{"formula": "Pd3Al8ScLa2", "sg": "Pmmm", "xc": "ML-r2SCAN", "incompressibility [GPa]": 95}
{"formula": "NbAu2(10-10) (P6/mmm)/CaSnSi3O9(0001) (P-6c2) interface", "xc": "ML-r2SCAN+rVV10", "remark": "this method failed a lab check", "work of separation [J/m^2]": 2.99}
{"formula": "GaAlHf2La2Ca2O12", "sg": "Pc", "xc": "ML-r2SCAN", "predicted VBM–CBM gap [eV]": 5.04}
{"formula": "GaZn2Mg", "sg": "P1", "xc": "ML-r2SCAN", "formation enthalpy [eV/atom]": -0.06}